GaP(110) on top of Sr₂TiO₄(001), fit 2 by ML-r²SCAN+rVV10 (remark: this method failed a lab check) → work per unit area to separate the interface into two free surfaces 0.7 J/m2
InSb(110) on top of ZnSnP₂(110) by ML-r²SCAN+rVV10 (remark: this method failed a lab check) → work per unit area to separate the interface into two free surfaces 0.8 J/m2
HfSiS(001) on top of CoCr₂O₄(111) by ML-r²SCAN+rVV10 (remark: this method failed a lab check) → work per unit area to separate the interface into two free surfaces 0.9 J/m2
ErMg(100) on top of Mo₂GaC(0001), fit 3 by ML-r²SCAN+rVV10 (remark: this method failed a lab check) → work per unit area to separate the interface into two free surfaces 3.6 J/m2
P3121 Te(10-10) on Im-3m Mo(110) by ML-r²SCAN+rVV10 (remark: this method failed a lab check) → work per unit area to separate the interface into two free surfaces 2.6 J/m2
NdGa₂(0001) on top of InN(0001)B, fit 2 by ML-r²SCAN+rVV10 (remark: this method failed a lab check) → work per unit area to separate the interface into two free surfaces 3.4 J/m2
Na₂O(110) on top of Cu₂HgSiTe₄(110), fit 3 by ML-r²SCAN+rVV10 (remark: this method failed a lab check) → work per unit area to separate the interface into two free surfaces 0.9 J/m2
I4/mmm Th2N2Te(103) on Pm-3m CsBr(110) by ML-r²SCAN+rVV10 (remark: this method failed a lab check) → work per unit area to separate the interface into two free surfaces 0.5 J/m2
K₂PdCl₆(111) on top of BeS(110), fit 2 by ML-r²SCAN+rVV10 (remark: this method failed a lab check) → work per unit area to separate the interface into two free surfaces 0.3 J/m2
orthorhombic BaTiO₃(100) on top of ZnGa₂S₄(100) by ML-r²SCAN+rVV10 (remark: this method failed a lab check) → work per unit area to separate the interface into two free surfaces 0.3 J/m2
FeRh(110) on top of AlPO₄(101̄0) by ML-r²SCAN+rVV10 (remark: this method failed a lab check) → work per unit area to separate the interface into two free surfaces 0.8 J/m2
cubic GaN(111)A on top of RbAu(110) by ML-r²SCAN+rVV10 (remark: this method failed a lab check) → work per unit area to separate the interface into two free surfaces 1.2 J/m2
Rh(111) on top of WSe₂(0001) by ML-r²SCAN+rVV10 (remark: this method failed a lab check) → work per unit area to separate the interface into two free surfaces 1.3 J/m2
MgI₂(0001) on top of CuInTe₂(001) by ML-r²SCAN+rVV10 (remark: this method failed a lab check) → work per unit area to separate the interface into two free surfaces 0.1 J/m2
NiAl(110) on top of Cu(111), fit 2 by ML-r²SCAN+rVV10 (remark: this method failed a lab check) → work per unit area to separate the interface into two free surfaces 3.3 J/m2
I4/mmm Gd2BiO2(001) on P42/mnm MgH2(100) by ML-r²SCAN+rVV10 (remark: this method failed a lab check) → work per unit area to separate the interface into two free surfaces 1.6 J/m2
BaNb₇O₉(001) on top of YGa₂(101̄1) by ML-r²SCAN+rVV10 (remark: this method failed a lab check) → work per unit area to separate the interface into two free surfaces 1.3 J/m2
Hf₃Si₂(110) on top of InP(110) by ML-r²SCAN+rVV10 (remark: this method failed a lab check) → work per unit area to separate the interface into two free surfaces 2.9 J/m2
TaAs(101) on top of Se(101̄0) by ML-r²SCAN+rVV10 (remark: this method failed a lab check) → work per unit area to separate the interface into two free surfaces 2.0 J/m2
BaZnOS(010) on top of WC(101̄1), fit 2 by ML-r²SCAN+rVV10 (remark: this method failed a lab check) → work per unit area to separate the interface into two free surfaces 1.6 J/m2
NaHF₂(011̄2) on top of cubic La₂O₃(110) by ML-r²SCAN+rVV10 (remark: this method failed a lab check) → work per unit area to separate the interface into two free surfaces 0.7 J/m2
Nb₂O₅(111) on top of Y₂Ti₂O₇(110) by ML-r²SCAN+rVV10 (remark: this method failed a lab check) → work per unit area to separate the interface into two free surfaces 1.4 J/m2
R-3m NaTmS2(10-11) on Fd-3m Ge(100) by ML-r²SCAN+rVV10 (remark: this method failed a lab check) → work per unit area to separate the interface into two free surfaces 0.8 J/m2
I41/amd ZrSiO4(110) on P4mm BaTiO3(100) by ML-r²SCAN+rVV10 (remark: this method failed a lab check) → work per unit area to separate the interface into two free surfaces 1.1 J/m2
NdNbO₄(010) on top of bcc W(110) by ML-r²SCAN+rVV10 (remark: this method failed a lab check) → work per unit area to separate the interface into two free surfaces 1.8 J/m2
Cd(101̄0) on top of Ni(111), fit 2 by ML-r²SCAN+rVV10 (remark: this method failed a lab check) → work per unit area to separate the interface into two free surfaces 2.6 J/m2
YH₂(111) on top of ScPdSb(110), fit 2 by ML-r²SCAN+rVV10 (remark: this method failed a lab check) → work per unit area to separate the interface into two free surfaces 1.4 J/m2
Y₃Ge₄(001) on top of BaSnO₃(100) by ML-r²SCAN+rVV10 (remark: this method failed a lab check) → work per unit area to separate the interface into two free surfaces 2.6 J/m2
ScB₂(0001) on top of NaMgAs(001) by ML-r²SCAN+rVV10 (remark: this method failed a lab check) → work per unit area to separate the interface into two free surfaces 1.0 J/m2
Er(101̄1) on top of Nb₄AlC₃(0001) by ML-r²SCAN+rVV10 (remark: this method failed a lab check) → work per unit area to separate the interface into two free surfaces 3.3 J/m2
TiAlN₂(110) [rock salt (100)] on top of BaPdS₂(010) by ML-r²SCAN+rVV10 (remark: this method failed a lab check) → work per unit area to separate the interface into two free surfaces 1.0 J/m2
PtSe₂(0001) on top of YPO₄(110), fit 2 by ML-r²SCAN+rVV10 (remark: this method failed a lab check) → work per unit area to separate the interface into two free surfaces 0.3 J/m2